Estimated by a model fitted to DFT

formula; theory; remark; ideal work of separation [J/m²]
film of rhombohedral Y₂C(10-14) on tetragonal In(110); estimated r²SCAN+rVV10; -; 1.83
I4/m Zr5Te4(100) on Pm-3m HfRu(110); estimated r²SCAN+rVV10; -; 1.68
Cmcm CaAg(010) on Pnma NiSi(111); estimated r²SCAN+rVV10; -; 2.19
film of tetragonal Cu₂ZnSnS₄(001) on hexagonal GaN(11-20); estimated r²SCAN+rVV10; -; 1.48
film of orthorhombic Ru₂Si(010) on orthorhombic ThS₂(100); estimated r²SCAN+rVV10; this method failed a lab check: work of separation; 1.66
I4/mcm V5Si3(100) on Fm-3m AgBr(100); estimated r²SCAN+rVV10; this method failed a lab check: work of separation; 1.92
film of orthorhombic IrSi(011) on monoclinic Te₂O₅(001); estimated r²SCAN+rVV10; this method failed a lab check: work of separation; 1.53
film of monoclinic SrBi₂O₄(100) on cubic KCl(100); estimated r²SCAN+rVV10; -; 0.25
Fm-3m ScSe(100) on Pnma CaTiO3(010); estimated r²SCAN+rVV10; this method failed a lab check: work of separation; 2.08
film of tetragonal TaTe₄(100) on orthorhombic SrCaSi(100); estimated r²SCAN+rVV10; this method failed a lab check: work of separation; 1.55
film of cubic TmMg(110) on rhombohedral RbLuSe₂(0001); estimated r²SCAN+rVV10; this method failed a lab check: work of separation; 0.26
film of hexagonal Hf₅Ge₃(0001) on orthorhombic Ag₃AsS₄(010); estimated r²SCAN+rVV10; this method failed a lab check: work of separation; 3.72